# Surrogate-model predictions for known or invented materials (not simulated directly)

[ML-r²SCAN] scheelite lanthanum niobate, pair of La_Nb and Nb_La antisite defects, charge: 0: close anti-site pair energy = 3.00 eV
[ML-r2SCAN+rVV10] Ag15H15C22S2N6O12 in P-1, No. 2: predicted E_gap = 1.63 eV
[ML-r²SCAN] bcc tungsten, single iridium impurity atom: solution energy referenced to the solute's elemental chemical potential = 0.73 eV
[ML-r2SCAN+rVV10] CdF(OH) homobilayer (remark: this method failed a lab check): W_sep = 0.547 J/m2
[ML-r²SCAN] (101)-oriented Pr2HfO5 surface in Pnma, No. 62, from the bulk band edges (remark: 4f levels left out): ionization potential = 5.79 eV
[ML-r²SCAN] Ga2O3 (gallium oxide) in Ia-3, No. 206, substitutional Zn on the Ga site (Zn_Ga) (remark: further charges may be stable): (0/−) charge transition level above the VBM = 1.31 eV
[ML-r²SCAN] Fe6MnZn in R-3m, No. 166: predicted E_gap = 0.00 eV
[ML-r2SCAN+rVV10] HgF2(111) (Fm-3m)/DyNiSb(110) (F-43m) stack (remark: this method failed a lab check): ideal work of separation = 2.83 J/m2